Surrogate-model predictions

* β-Ga2O3 [C2/m], O atom occupying a Ga site beside a Li_Ga substitution: ML-estimated HSE06 energy gain upon Li_Ga(-2) + O_Ga(+1) → Li_Ga–O_Ga(-1) 1.64 eV
* monoclinic HfO2 [P21/c], nearest-neighbour configuration of an extra Na atom between lattice sites and Ti occupying one Hf site: ML-predicted HSE06 binding energy (positive if they attract) (Ti_Hf(0) + Na_i(+1) → Ti_Hf–Na_i(+1)) 0.38 eV
* HfZrO4 [Pc], Ag_Hf substitutional defect as a nearest neighbour of the Ti_Hf substitutional defect, an ordered alloy: estimated HSE06 pair binding energy at total charge -1 0.39 eV
* wurtzite AlN, nearest-neighbour pair of Na on the Al sublattice and S substituting for N: ML-estimated HSE06 defect-pair binding energy for Na_Al(-2) + S_N(+1) → Na_Al–S_N(-1) 1.45 eV
* wurtzite GaN, nearest-neighbour pair of interstitial Ni and Nb occupying one Ga site: surrogate HSE06 binding energy of the +3 complex -0.99 eV
* bulk 2H-WS2, complex of Mo at a site normally held by W and Ti substituting for W at nearest-neighbour separation: estimated HSE06 fixed-charge binding energy (q = -1) -0.12 eV
* hexagonal La2O3 [P-3m1], Y_La-Zn_La pair: ML-predicted HSE06 binding energy, neutral complex from neutral partners 0.15 eV
* α-Al2O3, nearest-neighbour pair of Mg occupying one Al site and the Fe_Al substitutional defect: ML-HSE06 complex binding energy for total charge -2 -0.41 eV
* B4 ZnO, 1NN complex of the Cl_O substitutional defect with interstitial F: ML-estimated HSE06 pair binding energy (Cl_O(+1) + F_i(-1) → Cl_O–F_i(0)) 0.76 eV
* zinc-blende AlAs [F-43m], B on Al's site next to P on Al's site: ML-HSE06 binding energy at E_F = the valence band's top 0.03 eV
* rutile GeO2 [P42/mnm], Ag on the Ge site paired with Cl replacing an O atom: ML-estimated HSE06 reaction energy gain for Ag_Ge(-2) + Cl_O(+1) → Ag_Ge–Cl_O(-1) 1.61 eV
* monoclinic ZrO2, nearest-neighbor pair of nitrogen in place of one oxygen atom and a C_Zr substitution: estimated HSE06 association energy for C_Zr(-4) + N_O(-1) → C_Zr–N_O(-5) -0.42 eV